interface of β-Ga<sub>2</sub>O<sub>3</sub> with β-Ga<sub>0.5</sub>Al<sub>1.5</sub>O<sub>3</sub> grown on β-In<sub>0.5</sub>Ga<sub>1.5</sub>O<sub>3</sub>(−201); an ML model of a dielectric-dependent hybrid with spin–orbit coupling (remark: this method failed a lab check); VBM of the first layer relative to the second layer 0.33 eV